Q: What does ML-r2SCAN+rVV10 with HSE06 band edges give for a V_Zn center in CdZnSe2 in P3m1, No. 156 (at the allowed chemical potentials that minimize its formation energy) (remark: further charges may be stable)?
A: The formation energy with Fermi level in mid gap is 1.24 eV.

Q: What does ML-r2SCAN with HSE06 band edges give for a S_i center in NaInS2 in Pna2_1, No. 33 (at the allowed chemical potentials that minimize its formation energy) (remark: further charges may be stable)?
A: The formation energy with Fermi level in mid gap is 1.02 eV.

Q: What does ML-r2SCAN+rVV10 with HSE06 band edges give for a V_Te center in Sb8Te3S9 in P-1, No. 2 (at the allowed chemical potentials that minimize its formation energy) (remark: further charges may be stable)?
A: The formation energy with Fermi level in mid gap is 0.73 eV.

Q: What does ML-r2SCAN+rVV10 with HSE06 band edges give for a N_Te center in Cs3AlTe3 in P2_1/c, No. 14 (at the allowed chemical potentials that minimize its formation energy) (remark: further charges may be stable)?
A: The formation energy with Fermi level in mid gap is 2.81 eV.

Task: estimate the ML-r2SCAN with HSE06 band edges result for a Rh_i center in Ba3Be9In7RhO24 in Cm, No. 8 (at the allowed chemical potentials that minimize its formation energy) (remark: further charges may be stable).
Answer: formation energy with Fermi level in mid gap 4.48 eV

Task: estimate the ML model of the study of a defect (r2SCAN, against HSE06's band edges) result for a H_i center in HfSiO4 (hafnium silicate) in I4_1/a, No. 88 (remark: further charges may be stable).
Answer: defect's formation energy in mid-gap, under the growth that favours it 1.84 eV

Q: What does ML-r2SCAN+rVV10 with HSE06 band edges give for a Hf_Cs center in Cs2HfTe3 in Cmcm, No. 63 (at the allowed chemical potentials that minimize its formation energy) (remark: further charges may be stable)?
A: The formation energy with Fermi level in mid gap is 1.86 eV.

Task: estimate the ML-r2SCAN with HSE06 band edges result for a Zr_W center in Ba2MgWO6 (barium magnesium tungstate) in Fm-3m, No. 225 (at the allowed chemical potentials that minimize its formation energy) (remark: further charges may be stable).
Answer: formation energy with Fermi level in mid gap 0.68 eV

Q: What does ML-r2SCAN with HSE06 band edges give for a Cl_S center in In6S7 (hexaindium heptasulfide) in P2_1/m, No. 11 (at the allowed chemical potentials that minimize its formation energy) (remark: further charges may be stable)?
A: The formation energy with Fermi level in mid gap is 0.27 eV.

Q: What does ML-r2SCAN with HSE06 band edges give for a Si_B center in BiSc(BO3)2 in R-3, No. 148 (at the allowed chemical potentials that minimize its formation energy) (remark: further charges may be stable)?
A: The formation energy with Fermi level in mid gap is 1.98 eV.

Q: What does ML-r2SCAN with HSE06 band edges give for a Ra_K center in K2Ra2BaO4 in R-3m, No. 166 (at the allowed chemical potentials that minimize its formation energy) (remark: further charges may be stable)?
A: The formation energy with Fermi level in mid gap is -0.69 eV.

Q: What does ML-r2SCAN with HSE06 band edges give for Sm on Al's site in Al5C3N in P63mc (in the growth that favours it most) (remark: further charges may be stable)?
A: The formation energy with Fermi level in mid gap is 1.96 eV.

Q: What does ML-r2SCAN with HSE06 band edges give for interstitial Hf in HfZrO4 in Cmmm (in the growth that favours it most) (remark: further charges may be stable)?
A: The formation energy with Fermi level in mid gap is -1.99 eV.

Task: estimate the ML-r2SCAN+rVV10 with HSE06 band edges result for a P_S center in Ca2SiS4 (calcium thiosilicate) in P2_1, No. 4 (at the allowed chemical potentials that minimize its formation energy) (remark: further charges may be stable).
Answer: formation energy with Fermi level in mid gap 1.31 eV

Q: What does ML-r2SCAN+rVV10 with HSE06 band edges give for an In_Ge center in SnGe7Te8 in R3m, No. 160 (at the allowed chemical potentials that minimize its formation energy) (remark: further charges may be stable)?
A: The formation energy with Fermi level in mid gap is 0.30 eV.

Q: What does ML-r2SCAN with HSE06 band edges give for a V_Ca center in Ca(HF2)F in Cmce, No. 64 (at the allowed chemical potentials that minimize its formation energy) (remark: further charges may be stable)?
A: The formation energy with Fermi level in mid gap is -0.92 eV.

Q: What does ML-r2SCAN+rVV10 with HSE06 band edges give for Te on Se's site in AgGaTeSe in Cc (in the growth that favours it most) (remark: further charges may be stable)?
A: The formation energy with Fermi level in mid gap is 0.00 eV.

Task: estimate the ML-r2SCAN with HSE06 band edges result for a V_O center in Sr9Ta2Sb6O28 in C2, No. 5 (at the allowed chemical potentials that minimize its formation energy) (remark: further charges may be stable).
Answer: formation energy with Fermi level in mid gap 1.17 eV

Task: estimate the ML-r2SCAN with HSE06 band edges result for Cl on O's site in ScAlTeO6 in P-31c (in the growth that favours it most) (remark: further charges may be stable).
Answer: formation energy with Fermi level in mid gap 2.71 eV

Q: What does ML-r2SCAN+rVV10 with HSE06 band edges give for a V_Sr center in Sr6La3InSb6As2 in C2/c, No. 15 (at the allowed chemical potentials that minimize its formation energy) (remark: further charges may be stable)?
A: The formation energy with Fermi level in mid gap is 2.14 eV.

Q: What does ML-r2SCAN+rVV10 with HSE06 band edges give for a Cl_S center in PbS (lead(II) sulfide) in Fm-3m, No. 225 (at the allowed chemical potentials that minimize its formation energy) (remark: further charges may be stable)?
A: The formation energy with Fermi level in mid gap is -0.07 eV.

Q: What does ML-r2SCAN+rVV10 with HSE06 band edges give for an As_Se center in GeSe2 (germanium diselenide) in P2_1/c, No. 14 (at the allowed chemical potentials that minimize its formation energy) (remark: further charges may be stable)?
A: The formation energy with Fermi level in mid gap is 0.99 eV.

Task: estimate the ML-r2SCAN with HSE06 band edges result for interstitial H in ZnAlPSe in R3m (in the growth that favours it most) (remark: further charges may be stable).
Answer: formation energy with Fermi level in mid gap 1.97 eV

Q: What does an ML model of the study of a defect (r2SCAN+rVV10, against HSE06's band edges) give for interstitial H in ScSbSe3 in R3m (remark: further charges may be stable)?
A: The defect's formation energy in mid-gap, under the growth that favours it is 1.53 eV.

Task: estimate the ML-r2SCAN with HSE06 band edges result for a W_Sr center in BaSr2O3 in Immm, No. 71 (at the allowed chemical potentials that minimize its formation energy) (remark: further charges may be stable).
Answer: formation energy with Fermi level in mid gap 0.40 eV

Q: What does ML-r2SCAN with HSE06 band edges give for interstitial Mg in MgAgP3O9 in P212121 (in the growth that favours it most) (remark: further charges may be stable)?
A: The formation energy with Fermi level in mid gap is 4.45 eV.

Task: estimate the ML model of the study of a defect (r2SCAN, against HSE06's band edges) result for interstitial H in BeO in P63mc (remark: further charges may be stable).
Answer: defect's formation energy in mid-gap, under the growth that favours it 3.81 eV

Task: estimate the ML-r2SCAN with HSE06 band edges result for F on O's site in K(HF)(H2PO4) in P21/c (in the growth that favours it most) (remark: further charges may be stable).
Answer: formation energy with Fermi level in mid gap 1.00 eV

Task: estimate the ML model of the study of a defect (r2SCAN, against HSE06's band edges) result for interstitial Cl in Ag3Ge5P6 in I-43m (remark: further charges may be stable).
Answer: defect's formation energy in mid-gap, under the growth that favours it 1.96 eV

Task: estimate the ML-r2SCAN+rVV10 with HSE06 band edges result for a V_Al center in Sr3AlP3 in Cmce, No. 64 (at the allowed chemical potentials that minimize its formation energy) (remark: further charges may be stable).
Answer: formation energy with Fermi level in mid gap 2.04 eV

Q: What does ML-r2SCAN with HSE06 band edges give for an In_Ge center in TiPtGe in F-43m, No. 216 (at the allowed chemical potentials that minimize its formation energy) (remark: further charges may be stable)?
A: The formation energy with Fermi level in mid gap is -0.06 eV.

Q: What does ML-r2SCAN with HSE06 band edges give for a V_O center in C-type cerium sesquioxide (at the allowed chemical potentials that minimize its formation energy) (remark: further charges may be stable)?
A: The formation energy with Fermi level in mid gap is 0.22 eV.